Surrogate-model predictions

tetragonal CaWO4 (001)/rhombohedral NaN3 (01-12) was studied in ML-predicted r²SCAN+rVV10, where its W_sep equals 0.57 J/m^2.

Within ML-predicted r²SCAN+rVV10, tetragonal MoSi2 (001)/orthorhombic BaSiO3 (001) (remark: this method failed a lab check: work of separation) is found to have a W_sep of 0.9 J/m^2.